Surrogate-model predictions

Formula & Theory & Remark & Work of separation [J/m²] \\
\hline
AlAs(100)/ScF3(100) stack & surrogate r2SCAN+rVV10 & - & 1.32 \\
CoAsS(010)/Ca3Ti2O7(100) stack & surrogate r2SCAN+rVV10 & - & 0.74 \\
WP2(010)/trigonal La2O3(0001) stack & surrogate r2SCAN+rVV10 & this method failed a lab check: work of separation & 0.76 \\
NdZn(100)/Sb2TeSe2(0001) stack & surrogate r2SCAN+rVV10 & this method failed a lab check: work of separation & 2.04 \\
Au(110)/AlSb(110) stack & surrogate r2SCAN+rVV10 & this method failed a lab check: work of separation & 1.62 \\
Ga(100)/VB(010) stack & surrogate r2SCAN+rVV10 & - & 3.84 \\
Fe(110)/ZrW2(111) stack & surrogate r2SCAN+rVV10 & - & 5.41 \\
YP(100)/V3B4(001) stack & surrogate r2SCAN+rVV10 & - & 2.42 \\
Ti5Si4(101)/InGaSb2(100) [zincblende (110)] stack & surrogate r2SCAN+rVV10 & this method failed a lab check: work of separation & 1.96 \\
W(110)/scheelite-type LiYF4(101) interface & surrogate r2SCAN+rVV10 & this method failed a lab check: a work of adhesion's change between two substrates & 0.58 \\
AuZn(110)/Gd2BiO2(103) stack & surrogate r2SCAN+rVV10 & - & 1.2 \\
Co2FeAl(110)/Hf(0001) stack & surrogate r2SCAN+rVV10 & - & 4.42 \\
SrNbO3(010)/δ-NbN(100) stack & surrogate r2SCAN+rVV10 & - & 1.73 \\
Co2B(101)/SrZn2As2(10-11) stack & surrogate r2SCAN+rVV10 & this method failed a lab check: work of separation & 1.99 \\
InSb(100)/AgAlTe2(101) stack & surrogate r2SCAN+rVV10 & - & 0.56 \\
Rh(111)/HfGeTe4(010) stack & surrogate r2SCAN+rVV10 & this method failed a lab check: work of separation & 1.69 \\
Al3Sc(111) on NaF(001) (rock salt structure) & surrogate r2SCAN+rVV10 & this method failed a lab check: a work of adhesion's change between two substrates & 0.39 \\
P42/mnm MoO2(100) on Pnma Ca2Sn(100) & surrogate r2SCAN+rVV10 & this method failed a lab check: work of separation & 1.57 \\
P41212 Ti5Si4(101) on Pm-3n V3Si(100) & surrogate r2SCAN+rVV10 & - & 4.13 \\
Li(110) on Ta2Si(101) (CuAl2 structure) & surrogate r2SCAN+rVV10 & this method has passed no lab check, and failed one on pairs that react & 2 \\
Fm-3m DyH2(111) on P63/mmc Pm(0001) & surrogate r2SCAN+rVV10 & - & 1.9 \\
Pa-3 PdSb2(111) on Pm-3m Cu3Au(111) & surrogate r2SCAN+rVV10 & - & 2.27 \\
Fm-3m TiN(100) on P4/mmm MnPt(001) & surrogate r2SCAN+rVV10 & - & 2.33 \\
R-3 ZnSnF6(01-12) on R-3m Ba3V2O8(0001) & surrogate r2SCAN+rVV10 & - & 0.44 \\
PdCu3(100)/CuSbS2(001) stack & surrogate r2SCAN+rVV10 & this method failed a lab check: work of separation & 1.54 \\
P-6m2 LiPd(10-10) on I-42d AgAlSe2(101) & surrogate r2SCAN+rVV10 & this method failed a lab check: work of separation & 1.66 \\
NbP(001)/AlAs(110) stack & surrogate r2SCAN+rVV10 & this method failed a lab check: work of separation & 2.63 \\
P63/mmc NbSe2(0001) on Pm-3m Na3OCl(100) & surrogate r2SCAN+rVV10 & this method failed a lab check: work of separation & 0.57 \\
CaBr2(010)/perovskite CaSnO3(100) stack & surrogate r2SCAN+rVV10 & - & 0.92 \\
MoB2(10-14)/OsAl2(001) stack & surrogate r2SCAN+rVV10 & this method failed a lab check: work of separation & 3.23 \\
K2Pt(110)/Th3P4(110) stack & surrogate r2SCAN+rVV10 & - & 1.33 \\
BeTe(110)/cubic PbTiO3(100) stack & surrogate r2SCAN+rVV10 & - & 0.69 \\